Rough figures, taken from calculations and perturbed at random

monoclinic HfO2 (P21/c), N on O's site next to interstitial Cu by approximate DFT-HSE06 → binding energy of the complex for (N_O-Cuᵢ) (q = +2) from N_O (q = 0) + Cuᵢ (q = +2) (energy cost of separating the pair) 0.38 eV
wurtzite GaN, Sc dopant on a Ga site adjacent to an As dopant on a N site by approximate DFT-HSE06 → binding energy of the complex for (As_N-Sc_Ga) (q = 0) from As_N (q = 0) + Sc_Ga (q = 0) (energy cost of separating the pair) -0.46 eV
zinc-blende InP, Ti hopping between interstitial positions, doubly positive, unpaired electrons: 2 by approximate DFT-r2SCAN → E_mig for 3D diffusion 0.74 eV
alpha-Al₂O₃, Y dopant on an Al site adjacent to a Mg dopant on an Al site by approximate DFT-HSE06 → binding energy of the complex for Fermi level at the valence band maximum (energy cost of separating the pair) 0.45 eV
Ge-I, Li at an interstitial site adjacent to a substitutional Sn impurity by approximate DFT-HSE06 → binding energy of the complex for (Sn_Ge-Liᵢ) (q = +1) from Sn_Ge (q = 0) + Liᵢ (q = +1) (energy cost of separating the pair) 0.25 eV
monoclinic Ga₂O₃, O vacancy defect adjacent to a S dopant on an O site by approximate DFT-HSE06 → binding energy of the complex for (S_O-Vac_O) (q = +4) from S_O (q = +2) + Vac_O (q = +2) (energy cost of separating the pair) -0.6 eV
bixbyite In₂O₃ (Ia3̄), In vacancy defect adjacent to a Si dopant on an In site by approximate DFT-HSE06 (remark: the host may rearrange around Si_In–v_In(+2); the host may rearrange around Si_In–v_In(+1)) → (2+/1+) charge transition level above the VBM 0.82 eV
zircon (ZrSiO₄), Y dopant on a Zr site adjacent to an Al dopant on a Si site by approximate DFT-HSE06 → binding energy of the complex for (Al_Si-Y_Zr) (q = -2) from Al_Si (q = -1) + Y_Zr (q = -1) (energy cost of separating the pair) -0.17 eV